Estimates, from a fitted model

# ML-estimated melting point [K]
H4Li4O = 790
Li2Ce = 670
GeOs = 1800
Pr3RuBr12 = 850
Br3CoCs = 810
SrWO3 = 2100
MnGa2Bi2Br6Cl8 = 530
Cl13Fe5 = 640